# Neural-network predictions for real and hypothetical materials (not calculations)

formula  symmetry  theory  remark  result
H26C13N6O5  P21  ML-r2SCAN  without LO-TO splitting  highest phonon wavenumber at q = 0 (without LO–TO splitting) 3485 1/cm
C13H16S5 (1 0 -1)  P21  ML-r2SCAN+rVV10  -  E_vac − E_VBM 4.7 eV
R-3c AlF3(10-11) on Pnma ZrPtGe(001)  -  ML-r2SCAN+rVV10  this method failed a lab check  work of separation (WoS) 1.3 J m-2
HgSTe (6.25% Te)/InSb heterojunction, strained to InAs (001)  -  ML-HSE06 with spin–orbit coupling  this method failed a lab check  barrier height for electrons going from HgS0.9375Te0.0625 to InSb 1.1 eV
pseudobrookite-structured Ta3N5 (011)/Pt3Sn (111) interface  -  ML-r2SCAN+rVV10 with HSE06 band edges  -  n-type Schottky barrier 0.4 eV
amorphous Sb11Ge7Se82  -  ML-r2SCAN+rVV10  a learned potential made the glass  formation energy E_f 0.0 eV per atom
Be3O2F4  P-1  ML-r2SCAN+U  -  estimated bandgap 4.7 eV
monolayer MoTe2 on In(101)  -  ML-r2SCAN+rVV10  -  work of adhesion W_adh for rigid separation 0.4 J m-2